Estimates, from a fitted model

Columns: ML-estimated thermal conductivity [W/(m K)]; ML-estimated Debye temperature [K]; ML-estimated melting point [K]; ML-estimated bulk modulus [GPa]
Ta0.25As0.75O0.927 is 3.29, 260, 1143, 33.8
Nb4 O4 Si1 is 12.9, 530, 2100, 220
Ag1 Eu1 O1 Se1 is 1.43, 220, 1488, 78
Ga5Cl9 (gallium chloride) is 1.84, 160, 453, 12.2
NaAgSe (sodium silver selenide) is 0.78, 210, 1153, 40.6
O7 Sb1 Tm3 (Fm-3m) is 1.64, 460, 2356, 165
Cd0.12Hg0.88Te (cadmium mercury telluride) is 0.87, 140, 910, 43.4
Cr1 O7 Se2 is 3.96, 360, 1016, 42.8
Ge1 P7 S3 is 4.96, 280, 819, 19.7
Yb3Ga5O12 (Ia-3d) is 5.9, 510, 2127, 178
Ag3 As1 Se4 is 0.371, 160, 824, 39.3
Eu7H12Cl2 is 3.21, 290, 1128, 39.7
BaSnS3 (barium tin sulfide) is 1.02, 270, 1295, 53
Al1 B2 Na1 O5 is 3.65, 550, 1192, 61
H1 Ho1 O2 is 3.54, 400, 1674, 113
PrSnRu2 intermetallic is 10.6, 270, 1797, 127